SnCu₃O₅ (space group P-1, #2) / ML-DFT-r2SCAN / predicted band gap E_g: 0.57 eV
AuLa₃Sr (space group Cmcm, #63) / ML-DFT-r2SCAN / predicted band gap E_g: 0.00 eV
Cu3SnBi2 (space group Imm2) / ML-DFT-r2SCAN / predicted band gap E_g: 0.00 eV
In11Sn4 (space group P42/mnm) / ML-DFT-r2SCAN / predicted band gap E_g: 0.00 eV
Mg5(Se2S5)2(HSeS3)2Cl4 (space group C2/c) / ML-r2SCAN+U / predicted band gap E_g: 2.32 eV
SnZn₃Rh₄La₂ (space group P-4m2, #115) / ML-DFT-r2SCAN / predicted band gap E_g: 0.00 eV
CsSc4Zr3N8 (space group P4/nbm) / ML-DFT-r2SCAN / predicted band gap E_g: 0.00 eV
Y6CuIr5 (space group C2/m) / ML-DFT-r2SCAN / predicted band gap E_g: 0.00 eV